Surrogate-model predictions

cubic Pt(111)/orthorhombic BaCu<sub>2</sub>Se<sub>2</sub>(001) junction | estimated r2SCAN+rVV10 (remark: this method failed a lab check: work of separation) | work of separation 2.35 J/m²
cubic TiW(111) [bcc (111)]/tetragonal V<sub>3</sub>S(110) junction | estimated r2SCAN+rVV10 | work of separation 3.92 J/m²
cubic TbHg(111)/trigonal La<sub>2</sub>O<sub>3</sub>(0001) junction | estimated r2SCAN+rVV10 (remark: this method failed a lab check: work of separation) | work of separation 1.34 J/m²
Pmmn RuB2(100) on P63/mcm Sc5Si3(0001) | estimated r2SCAN+rVV10 | work of separation 3.39 J/m²